Machine-learning estimates, not calculations

* Sr(111)/Sr2TiO4(001) interface: surrogate r²SCAN+rVV10 (remark: this method failed a lab check: a work of adhesion's change between two substrates) work of separation 0.82 J m-2